Crystal & Symmetry & Functional & Largest clamped film e31f [C/m²] \\
\hline
Ba$_{4}$Mn$_{4}$ZnSn$_{3}$O$_{16}$ & P2$_{1}$ & ML-r²SCAN+U and HSE06 & 0.41 \\
GdBiAs$_{2}$O$_{8}$ & I$\bar{4}$m2 & ML-r²SCAN & 0.66 \\